Estimates, from a fitted model

compound | ML-estimated static dielectric constant
Pd0.5Mn0.5O | 12
Ba$_{3}$CoS$_{4}$O$_{12}$ | 8
Ba$_{2}$SeO$_{4}$ | 12
WSnPbO$_{6}$ | 40
Sr4LuB3O10 | 10
Ce$_{2}$Sc$_{2}$O$_{7}$ | 25
Ba$_{5}$Ta$_{3.7}$Nb$_{0.3}$O$_{15}$ | 30
Sr$_{4}$P$_{9}$O$_{17}$ | 6.8
IrMgYb$_{2}$O$_{6}$ | 17
Ba0.37Ni0.63F2 | 7.8
Cd$_{0.9}$Zn$_{0.1}$As$_{2}$ | 17
TeH$_{4}$ | 5.0
MnHo$_{2}$N$_{5}$ | 17
Co$_{0.76}$Zn$_{0.24}$Fe$_{2}$O$_{4}$ | 16
Ti$_{0.06}$In$_{0.94}$CuSe$_{2}$ (I-42d) | 12
GdSbO$_{4}$ | 13
sodium nickel phosphate | 7.0
CaBa$_{2}$Ge$_{2}$O$_{7}$ | 10
TmRbF$_{4}$ | 6.6
SnSiAs$_{2}$ | 24
NaSe3 | 11
Sr2P3HO9 | 7.3
MnSi$_{6}$O$_{13}$ | 5.3
Na$_{2}$SrGeO$_{4}$ | 9
YbCrS3 | 18
FeTmS$_{3}$ | 19
Ga$_{0.58}$In$_{0.42}$Sb | 17
MgBiO$_{3}$ | 21
Ba$_{0.58}$TiCu$_{0.42}$O$_{3}$ (Pm-3m) | 73
Y2AlCoO6 (P21/c) | 15
SnCaGeO$_{5}$ (C2/c) | 15
Mg$_{0.9}$Zn$_{0.1}$V$_{2}$O$_{6}$ | 11